formula & space group & method & enthalpy of formation [eV/atom] \\
\hline
barium lanthanum magnesium oxide (Ba$_{4}$La$_{2}$Mg$_{6}$O$_{13}$) & #69 & ML-r2SCAN+U & -3.03 \\
gadolinium telluride (Gd$_{5}$Te$_{8}$) & #12 & ML-r2SCAN+rVV10 & -1.54 \\
lanthanum yttrium titanium oxide (La$_{2}$Y$_{2}$Ti$_{3}$O$_{12}$) & #2 & ML-HSE06 & -3.51 \\
SiSn$_{4}$Sb$_{2}$Pt$_{4}$Rh$_{4}$ & #164 & ML-r²SCAN & -0.52 \\